Pd17Sn4Ag7Ni4 (Ima2) by ML-r2SCAN meta-GGA -> plasmonic quality −ε1/ε2 at 633 nm 0.47